Compound & Symmetry & Functional & Predicted band gap [eV] \\
\hline
Ca1 O8 Si1 V2 & P-3 & ML-hybrid DFT (HSE06) & 4.7 \\